Calculated results with some random noise added

An empty Ga lattice site in the first coordination shell of substitutional Sn on the In site in InGaZnO4 (P2/m) (an ordered alloy) was studied in approximate HSE06 (remark: Sn_In–v_Ga(+3) can rearrange into a lower defect; the host may rearrange around Sn_In–v_Ga(+3); the host may rearrange around v_Ga(0); v_Ga can rearrange into a lower defect), where its binding energy of the pair in charge state +3 equals 0.62 eV. Br_i, q = -1 in GeO2 (P42/mnm) (rutile) was studied in approximate HSE06, where its long-range migration barrier (in all three dimensions) equals 0.9 eV. Nb substituting for Zr directly beside a single O interstitial in monoclinic ZrO2 was studied in approximate HSE06, where its charge-conserving binding energy for Nb_Zr(0) + O_i(-2) → Nb_Zr–O_i(-2) equals 0.6 eV. The nearest-neighbour configuration of the V_Be defect and a vacancy on the Be sublattice in wurtzite BeO was studied in approximate HSE06 (remark: v_Be–v_Be(-3) may not be converged; v_Be–v_Be can rearrange into a lower defect), where its energy released by the reaction v_Be(-2) + v_Be(-1) → v_Be–v_Be(-3) equals -0.53 eV. Diffusing Sn interstitials carrying total charge +2 in rhombohedral LiTaO3 was studied in approximate r2SCAN, where its migration barrier (in all three dimensions) equals 3.87 eV. Within approximate HSE06, a complex of Sc substituting for Ga and a N interstitial in wurtzite GaN (P63mc) is found to have a binding energy for all-neutral constituents of 1.18 eV. Within approximate HSE06, a nearest-neighbor pair of selenium in place of one arsenic atom and an oxygen atom occupying an arsenic site in zinc-blende GaAs (F-43m) (remark: the host may rearrange around O_As–Se_As(0); the host may rearrange around O_As(-1)) is found to have a binding energy (attraction positive) for O_As(-1) + Se_As(+1) → O_As–Se_As(0) of 0.67 eV. The +1 state of Ti_i in AlAs (zinc-blende, unpaired electrons: 3) was studied in approximate HSE06, where its energy barrier for diffusion (excluding formation) (in all three dimensions) equals 1.42 eV. An Al vacancy paired with interstitial H in alpha-Al2O3 was studied in approximate HSE06 (remark: v_Al can rearrange into a lower defect), where its fixed-charge binding energy for v_Al(-1) + H_i(+1) → v_Al–H_i(0) equals 2.26 eV. A nearest-neighbor pair of a P_C substitution and Ge in place of one C atom in C (Fd-3m) was studied in approximate HSE06, where its neutral-state association energy equals -1.57 eV. N at an O site beside N at an O site in rutile SnO2 was studied in approximate HSE06, where its fixed-charge binding energy for N_O(0) + N_O(+3) → N_O–N_O(+3) equals 3.26 eV. Within approximate HSE06, nitrogen substituting for oxygen paired with scandium on the hafnium site in m-HfO2 (remark: N_O–Sc_Hf(+4) has rearranged away from the named sites; N_O–Sc_Hf(+3) has rearranged away from the named sites) is found to have a location of ε(+4/+3) above the valence band edge of 1.34 eV. Within approximate HSE06, Ge on Al's site next to Hf on Al's site in wurtzite AlN (P63mc) is found to have a binding energy (positive if they attract) (Fermi level at the conduction band's bottom) of 1.13 eV. Within approximate HSE06, Zr substituting for Si directly beside a single Na interstitial in α-quartz SiO2 (remark: the host may rearrange around Zr_Si–Na_i(-1); the host may rearrange around Na_i(-1)) is found to have an association energy for Zr_Si(0) + Na_i(-1) → Zr_Si–Na_i(-1) of 0.76 eV. Within approximate HSE06, substitutional Zr on the Sc site adjacent to a single N atom replacing O in cubic Sc2O3 (Ia-3) is found to have a binding energy of the pair in charge state +1 of -0.09 eV. Within approximate HSE06, a vacant Y site in bixbyite Y2O3 (remark: the host may rearrange around v_Y(+1)) is found to have a (+1/0) level measured from the valence band maximum of 0.99 eV. A single Ti atom replacing Si directly beside O occupying one C site in 4H-SiC was studied in approximate HSE06, where its energy of the +1/0 transition above the valence band top equals 2.29 eV. Mg on In's site next to Sn on In's site in cubic InP (F-43m) was studied in approximate HSE06, where its energy lowering upon pairing, Mg_In(-1) + Sn_In(+1) → Mg_In–Sn_In(0) equals 0.29 eV. Within approximate HSE06, the In_Ga substitutional defect and the Al_Ga substitutional defect side by side in β-Ga2O3 is found to have a binding energy, neutral complex from neutral partners of 0.06 eV. Na occupying one Ca site adjacent to the F monovacancy in fluorite CaF2 was studied in approximate HSE06, where its neutral binding energy equals 7.33 eV. A single F interstitial immediately neighbouring Te at a site normally held by Si in c-Si was studied in approximate HSE06, where its binding energy (attraction positive) for Te_Si(+1) + F_i(-1) → Te_Si–F_i(0) equals 0.9 eV. Within approximate r2SCAN, interstitial Ge diffusion in ZnSe (F-43m) (zinc-blende, charge +2) is found to have a migration barrier (in all three dimensions) of 0.73 eV. Within approximate HSE06, the 1NN complex of the O_i defect with the Zr-on-La substitution in hexagonal La2O3 is found to have a fixed-charge binding energy (q = +2) of 0.32 eV. Au-site Pt with an adjacent Au vacancy in Au (Fm-3m) (fcc) was studied in approximate r2SCAN, where its migration energy (in all three dimensions) equals 1.23 eV. Al on B's site next to a vacancy of N in bulk hexagonal BN was studied in approximate HSE06 (remark: Al_B–v_N(-1) has rearranged away from the named sites), where its transition level above valence band (0/-1) equals 4.39 eV. A nearest-neighbor pair of an O vacancy and a vacancy on the O site in alpha-SnO (P4/nmm) was studied in approximate HSE06, where its Fermi-level-dependent binding energy at the conduction band's bottom equals 0.51 eV. Ga replacing a Zn atom beside Al substituting for Zn in wurtzite ZnO was studied in approximate HSE06, where its binding energy (positive if they attract) (Al_Zn(+1) + Ga_Zn(+1) → Al_Zn–Ga_Zn(+2)) equals -0.87 eV. A complex of B occupying one Ge site and a single B atom replacing Si at nearest-neighbour separation in zinc-blende SiGe (an ordered alloy) was studied in approximate HSE06 (remark: B_Si(-1) can rearrange into a lower defect), where its binding energy for B_Ge(-1) + B_Si(-1) → B_Ge–B_Si(-2) equals -0.74 eV. Within approximate HSE06, a single O vacancy with the La_Hf substitutional defect as its nearest neighbour in HfZrO4 (Pc) (an ordered alloy) is found to have a thermodynamic -1/-2 level above the valence band of 4.99 eV. C on the S site paired with N replacing a S atom in 2H-WS2 (P63/mmc) was studied in approximate HSE06 (remark: C_S–N_S(-2) has its parts in two layers), where its binding energy of the complex formed via C_S(-1) + N_S(-1) → C_S–N_S(-2) equals -0.36 eV. Within approximate r2SCAN, vacancy-mediated Ge_Ti (V_Ti partner) in C54 TiSi2 is found to have a migration barrier (along [1 0 -1]) of 3.62 eV. Ni_i in charge state +1 in rhombohedral LaAlO3 (unpaired electrons: 1) was studied in approximate r2SCAN, where its hopping barrier for long-range diffusion (in all three dimensions) equals 1.76 eV.